Estimates from a network trained on simulations for possibly hypothetical materials:

When NiLu$_2$Na$_4$ (Cm) is calculated with ML-r2SCAN meta-GGA, the estimated bandgap is 0.00 eV.